# Output of a DFT surrogate for materials that may not exist (not first-principles results)

hexagonal BaAg5(0001) on top of chalcopyrite-type ZnSnSb2(100) was studied in ML-r2SCAN+rVV10 with HSE06 band edges (remark: this method failed a lab check), where its n-type SBH equals 0.32 eV.
Within ML-r2SCAN with HSE06 band edges, the ZnO(000-1)–Ti2Cu3 interface (remark: this method failed a lab check) is found to have an n-type SBH of 0.11 eV.
The dilute limit of W doping in Zr (Im-3m) was studied in ML-r²SCAN, where its solution energy E_sol (elemental solute reference) equals 1.18 eV.
InP/In0.0625Al0.0625Ga0.875Sb on GaSb(001) was studied in ML-HSE06 + spin-orbit coupling (remark: this method failed a lab check), where its valence band offset ΔEv (positive if lower in the second layer) equals -0.81 eV.
AgLa3O (Cmcm) was studied in ML-r2SCAN+rVV10, where its unscreened plasma frequency equals 2.79 eV.
Within ML-r²SCAN, a (11-20) slab of HfNa8Si6O18 (R-3m) is found to have an ionisation energy of 4.46 eV.
Within ML-r²SCAN, Pt2Zn3AlMgLa (R-3) is found to have a bulk modulus of 98 GPa.
Zn3Ni6Ge2 (Im-3m) was studied in ML-r²SCAN, where its unscreened plasma frequency equals 3.72 eV.
A neutral Y vacancy in Y3Li2 (R-3) (Y-rich) was studied in ML-r²SCAN, where its formation energy E_f equals 1.54 eV.
the largely disordered ReSr/a-Al2O3 interface was studied in ML-r²SCAN (remark: a learned potential made the glass; this method failed a lab check), where its effective gate work function φm,eff equals 3.14 eV.
Mg4As2Se (Fd-3m) was studied in ML-HSEsol, where its high-frequency relative permittivity equals 6.14.
hexagonal Zn(0001) on tetragonal BaWO4(001) was studied in ML-r2SCAN+rVV10 (remark: this method failed a lab check), where its work of separation (WoS) equals 0.44 J/m².
P-3m1 La2O2S(0001) on Fd-3m Ge(111), fit 2 was studied in ML-r2SCAN+rVV10 with HSE06 band edges, where its valence band offset ΔEv (positive if lower in the substrate) equals -2.61 eV.
NiSO4 (Cmcm) was studied in ML-r2SCAN+U, where its average linear thermal expansivity at T = 300 K equals 10.7 ppm/K.
Pm-3m TmTl(111) on Fm-3m HoN(100) was studied in ML-r2SCAN+rVV10 with HSE06 band edges (remark: this method failed a lab check; 4f levels left out), where its n-type SBH equals -0.35 eV.
A neutral O-site vacancy in Nb3NaO8 (Ibam) (O-rich) was studied in ML-r²SCAN, where its formation energy E_f equals 4.70 eV.
a cubic GaAs(100)/trigonal BaSb2O6(11-20) junction was studied in ML-r2SCAN+rVV10 with HSE06 band edges, where its valence band offset ΔEv (positive if lower in the substrate) equals 3.70 eV.
a-SiMgOxNy (Si:Mg = 52:48, O:N = 90:10) was studied in ML-r²SCAN (remark: a learned potential made the glass), where its energy of formation per atom equals -2.72 eV per atom.
Within ML-r2SCAN+rVV10, K5LaBa2Se6 (C2/m) is found to have an effective mass of electrons of 0.78 m_0.
Within ML-r²SCAN, a dilute Cr solute in In (I41/amd) is found to have a solution energy E_sol (elemental solute reference) of 0.87 eV.
Within ML-r²SCAN, a (001) slab of Pt2BeBaO6 (Cmcm) is found to have an ionisation energy of 2.33 eV.
MnCdSi2O6 (P21/c) was studied in ML-r2SCAN+U, where its estimated band gap equals 2.54 eV.
A (001) slab of Zn2HgCdSe4 (I-42m) (from the bulk band edges) was studied in ML-HSE06, where its ionisation energy equals 5.83 eV.
Zn7Rh2Ba3 (I4/mmm) was studied in ML-r²SCAN, where its estimated band gap equals 0.00 eV.